To the reader: each result here is what a machine-learned model estimates the named functional would give, not a calculation or measurement. Some random noise has been added.

The ML-HSE06 prediction for the pairing energy (isolated neutral defects minus neutral pair, positive if bound) of a pair of adjacent defects in SiC (F-43m) comprising the La_Si substitutional defect and one Zn atom in an interstitial position is 2.58 eV.
With exchange and correlation described by ML-HSE06, the binding energy (separated minus paired, all defects neutral) for substitutional B on the N site and F occupying one O site side by side in orthorhombic Si2N2O is 4.7 eV.
Checked the ML-HSE06 defect-pair binding energy for the first-neighbour pair formed by substitutional Ga on the Mg site and the Li_i defect in MgO (Fm-3m) (remark: all defects neutral) and got 0.9 eV.
For C occupying one Si site and an interstitial Fe atom in adjacent positions in the ZrSiO4 lattice (remark: all defects neutral), the defect-defect binding energy at the ML-HSE06 level of theory is 1.10 eV.
Within the ML-HSE06 approximation, the neutral-pair binding energy for the nearest-neighbour pair of interstitial H and the Ga_Al substitutional defect in α-Al2O3 takes the value 1.0 eV.
The table lists the ML-HSE06 binding energy (drop in energy from two distant neutral defects to one neutral pair) for the nearest-neighbour configuration of substitutional Te on the O site and vanadium on the Al sublattice in θ-Al2O3 as -0.9 eV.
The ML-HSE06 result for the pair binding energy (energy of the isolated neutral defects minus that of the neutral pair) of Ru at an interstitial site next to one Y atom in place of a host Ca atom in CaF2 is 0.2 eV.
The ML-HSE06 number for the pair binding energy of a pair of adjacent defects in SiO2 comprising substitutional Mg on the Si site and the Se-on-O substitution (remark: all defects neutral) is 3.2 eV.
Property: binding energy; system: ZnS with the Cl-on-S substitution sitting right next to the Y-on-Zn substitution (remark: all defects neutral); ML-HSE06 value: 0.1 eV.
Property: neutral-pair binding energy; system: a defect pair in bulk 2H-MoS2 with Mo at an interstitial site next to a vacant S site; ML-HSE06 value: 1.76 eV.
Question: For an extra W atom on the monolayer as a nearest neighbour of a single Ca atom replacing Mo in monolayer MoS2, what is the neutral binding energy (referenced to the two isolated neutral defects, positive if pairing is favoured) in ML-HSE06? Answer: 2.24 eV.
The ML-HSE06 data give the neutral-state binding energy for InP (F-43m) with Na on the In sublattice sitting right next to a vacancy on the In sublattice as 0.3 eV.
When Si2N2O with interstitial Co sitting right next to an interstitial Ta atom is treated with ML-HSE06, the pair stabilization energy (energy saved by combining two neutral defects into a neutral complex) is 2.3 eV.
For ZnS containing Se substituting for S and vanadium at an interstitial site as nearest neighbours, the pair binding energy (neutral charge states, negative if unbound) expected from ML-HSE06 is about 0.9 eV.
When the nearest-neighbour configuration of a single Ru atom replacing Ga and a single O interstitial in zinc-blende GaSb is treated with ML-HSE06, the binding energy (neutral pair relative to its separate neutral parts, positive if bound) is 0.3 eV.
